These calculated values have been blurred a little, so none is exact

approximate r2SCAN meta-GGA predicts that titanium diffusing interstitially in HfO₂ [Pca2₁, #29] (polar orthorhombic, q=+4) has a migration energy barrier along the [0 0 1] direction of 2.67 eV.